{"compound": "La₂RuRh₃Ir₄", "space_group": "P4̄m2", "system": "(Rh_Ru + Ru_Rh) defect complex, charge: 0", "method": "ML-DFT (r2SCAN)", "ΔE for site exchange of a nearby atom pair [eV]": -0.36}
{"compound": "Cu₆W₅", "space_group": "C2/c", "system": "(Cu_W + W_Cu) defect complex, charge: 0", "method": "ML-DFT (r2SCAN)", "ΔE for site exchange of a nearby atom pair [eV]": 1.04}
{"compound": "ScIrGe", "space_group": "Pnma", "system": "Ge and Ir on each other's sites, charge: 0", "method": "ML-DFT (r2SCAN)", "ΔE for site exchange of a nearby atom pair [eV]": 2.38}
{"compound": "Au₃In₂Sb", "space_group": "Immm", "system": "(Au_Sb + Sb_Au) defect complex, charge: 0", "method": "ML-DFT (r2SCAN)", "ΔE for site exchange of a nearby atom pair [eV]": 0.57}
{"compound": "Y₃₂Si₄Te₉Se₁₂S₃", "space_group": "R3̄m", "system": "(Si_Te + Te_Si) defect complex, charge: 0", "method": "ML-r2SCAN+rVV10", "ΔE for site exchange of a nearby atom pair [eV]": 0.26}
{"compound": "Lu₆IrTe₁₂", "space_group": "R3̄", "system": "(Ir_Lu + Lu_Ir) defect complex, charge: 0", "method": "ML-DFT (r2SCAN)", "ΔE for site exchange of a nearby atom pair [eV]": 1.87}
{"compound": "TlGe2Te3", "space_group": "Imm2", "system": "Te and Tl on each other's sites, charge: 0", "method": "ML-DFT (r2SCAN)", "ΔE for site exchange of a nearby atom pair [eV]": 0.81}
{"compound": "ZnCoF₅", "space_group": "C2/c", "system": "(Zn_Co + Co_Zn) defect complex, charge: 0", "method": "ML-DFT (r2SCAN)", "ΔE for site exchange of a nearby atom pair [eV]": 0.62}